Surrogate-model predictions for materials that may not exist.

| crystal | functional | remark | Schottky barrier to the conduction band [eV] |
|---|---|---|---|
| Ge(111) covered by Sc<sub>3</sub>RuC<sub>4</sub> | ML-r²SCAN with HSE06 band edges | this method failed a lab check | 0.5 |
| GaN(0001) covered by Ti<sub>3</sub>Pt<sub>5</sub> | ML-r²SCAN with HSE06 band edges | this method failed a lab check | 0.7 |
| Rh2Si on GaN(000-1) | ML-r²SCAN with HSE06 band edges | this method failed a lab check | 1.1 |
| AlP(001) covered by ScZn | ML-r²SCAN with HSE06 band edges | this method failed a lab check | 0.3 |
| AlGaAs<sub>2</sub>(001) covered by InBi | ML-r²SCAN with HSE06 band edges | this method failed a lab check | 1.2 |
| Ni3Ge on Cd2SeTe(001) | ML-r²SCAN with HSE06 band edges | this method failed a lab check | 0.1 |
| AlGaAs<sub>2</sub>(001) covered by Zr<sub>3</sub>Ir | ML-r²SCAN with HSE06 band edges | this method failed a lab check | 0.7 |
| GaN(0001) covered by Pt<sub>3</sub>Ga | ML-r²SCAN with HSE06 band edges | this method failed a lab check | 1.6 |